Estimates, from a fitted model

Table. ML-estimated formation enthalpy [eV per atom].
CoCl = -0.71
KTaTiO5 (P21/c) = -3.04
strontium nitride = -0.70
Ba5Cr6P6 = -0.82
barium gallate (P2_1/c, no. 14) = -2.59
Yb3Rh (P6_3/mmc, no. 194) = -0.47
CsRb3Sn6AuCl19 = -1.40
zinc chromate (I-4, no. 82) = -1.70